Formula & Space group & System & Method & Work function [eV] \\
\hline
tetragonal MgNb$_2$Ni$_9$ & P4/mmm & (100) surface & ML-r2SCAN & 4.5 \\